RuBa₃O₅ [No. 11] was studied in ML-HSE06, where its predicted band gap equals 1.75 eV. Within ML-HSE06, Ga₄Rh₂Ba₆O₁₅ [No. 13] is found to have a predicted band gap of 3.35 eV. Within ML-HSE06, ZrHPb2IO4 [P-3m1] is found to have a predicted band gap of 2.24 eV. SnGaSr₂N [No. 11] was studied in ML-HSE06, where its predicted band gap equals 0.23 eV. Bi₂Te₂S [No. 166] was studied in ML-GW (G0W0@r2SCAN), where its predicted band gap equals 0.74 eV. Bi₄LaK₅O₁₀ [No. 12] was studied in ML-DD-RSH-CAM with spin-orbit coupling, where its predicted band gap equals 3.75 eV. Cu3CeCr3S8 [R-3m] was studied in ML-HSE06, where its predicted band gap equals 0.07 eV. NaPd3Br2Cl7 [P1] was studied in ML-HSE06, where its predicted band gap equals 1.71 eV. Within ML-HSE06, Al₇GaSi₈O₂₈ [No. 1] is found to have a predicted band gap of 6.76 eV. Within ML-HSE06, Ti2Pt5GeB2 [P4/mbm] is found to have a predicted band gap of 0.00 eV. PdLaKO₃ [No. 12] was studied in ML-HSE06, where its predicted band gap equals 2.08 eV. Within ML-HSE06, Mo₇Sc₃Y₃Ba₆Se₃₅ [No. 36] is found to have a predicted band gap of 1.03 eV. Within ML-HSE06, Sn₂TlBr₅ [No. 14] is found to have a predicted band gap of 3.30 eV. CrTe₂Cl [No. 166] was studied in ML-HSE06, where its predicted band gap equals 0.09 eV. Within ML-HSE06, Co₂GeS₄ [No. 121] is found to have a predicted band gap of 2.78 eV. Within ML-HSE06, Ca₂AsH [No. 129] is found to have a predicted band gap of 1.64 eV. Within ML-HSE06, LuB₆O₁₂H₃ [No. 161] is found to have a predicted band gap of 7.74 eV. Within ML-HSE06, Ni₄CeSr₂O₁₂ [No. 43] is found to have a predicted band gap of 2.03 eV. BiLiSbS₄ [No. 74] was studied in ML-HSE06, where its predicted band gap equals 0.00 eV. Within ML-HSE06, V₆Au₁₁O₂₆ [No. 2] is found to have a predicted band gap of 0.74 eV. CuLiNaRbTe₂ [No. 99] was studied in ML-HSE06+D3, where its predicted band gap equals 2.14 eV. PtCoSbS₆ [No. 163] was studied in ML-HSE06, where its predicted band gap equals 1.39 eV. Within ML-HSE06, ThMgI₆ [No. 162] is found to have a predicted band gap of 3.41 eV. Ba₂PbN₂Cl₂ [No. 12] was studied in ML-HSE06, where its predicted band gap equals 2.86 eV.